Estimates, from a fitted model

ML-estimated energy of formation [eV per atom]:
FeSiAg2S4: -0.56
FeGeRh2: -0.41
LaIr: -0.65
Hg₂Ge: 0.09
Li₇Pt₂: -0.38
Mg2Pt11: -0.31
Rb₆Pd₃HCl₁₉: -1.31
CuH₂Br₂O: -0.74
LuAu₅: -0.41
CuHfSe: -0.80
Hg₂S₃: -0.18
Ca₁₁I₄O₂₄: -2.33
KClP₄: -0.61
Ba2Hf: 0.08
Be₃B₂H₁₂: -0.09
Mg₅Sb₄: -0.44
K3Co60: 0.03
DyO₂: -3.36
Co2.02Mo10.98: 0.02
caesium metaphosphate (CsPO₃): -2.58
Zr₂Au₂O₇: -2.10
NbAl0.8Cu1.2: -0.27
In₂C₃: 0.42
La0.6Y0.4H3: -0.61
Rb₃Nb₂Se₁₁: -0.85
Ca25Ga3GeN21: -0.98
Pd₅Au₃: -0.06
B₂Sr (P6/mmm, #191): -0.28
GaBe: -0.01
Sc₂Ti₂ZnCO₁₀: -2.96
Ta₂Te: -0.26
Ba3Be6B5O16F: -3.10